Surrogate-model predictions

We ran ML-r2SCAN+rVV10 on cubic NbC(100) grown on cubic Ag₂MoO₄(110) (remark: this method failed a lab check: work of separation) and found that its interfacial work of separation is 1.47 J m⁻².
When Be(0001) on TiSi2(010) (C49 structure) is calculated with ML-r2SCAN+rVV10 (remark: this method has passed no lab check, and failed one on pairs that react), the interfacial work of separation is 2.63 J m⁻².
When cubic LaTe(100) grown on cubic PbS(100) is calculated with ML-r2SCAN+rVV10 (remark: this method failed a lab check: work of separation), the interfacial work of separation is 0.97 J m⁻².
When hexagonal Co(0001) grown on cubic NiMnSb(100) is calculated with ML-r2SCAN+rVV10, the interfacial work of separation is 3.58 J m⁻².
We ran ML-r2SCAN+rVV10 on monoclinic Sr₂Ru₃O₁₀(100) grown on orthorhombic NbB(001) and found that its interfacial work of separation is 3.17 J m⁻².
When cubic LuPd(110) grown on cubic Ge(111) is calculated with ML-r2SCAN+rVV10 (remark: this method failed a lab check: work of separation), the interfacial work of separation is 2.59 J m⁻².
When tetragonal SrWO₄(112) grown on trigonal Nd₂O₂S(0001) is calculated with ML-r2SCAN+rVV10, the interfacial work of separation is 1.05 J m⁻².
We ran ML-r2SCAN+rVV10 on P63/mmc Nb2AlC(0001) on Pnma CaTiO3(100) (remark: this method failed a lab check: work of separation) and found that its interfacial work of separation is 2.8 J m⁻².
We ran ML-r2SCAN+rVV10 on P4/mmm TiAlN2(110) [rock salt (100)] on Pm-3m ScRh3(100) and found that its interfacial work of separation is 3.1 J m⁻².
When body-centered tetragonal Pa(110) grown on orthorhombic ZrSi(001) is calculated with ML-r2SCAN+rVV10, the interfacial work of separation is 3.28 J m⁻².
We ran ML-r2SCAN+rVV10 on rhombohedral PdCoO₂(0001) grown on B2 PrHg(110) and found that its interfacial work of separation is 4.3 J m⁻².
When hexagonal NiSb(10-10) grown on CuAu-I-type MnPt(110) is calculated with ML-r2SCAN+rVV10, the interfacial work of separation is 2.24 J m⁻².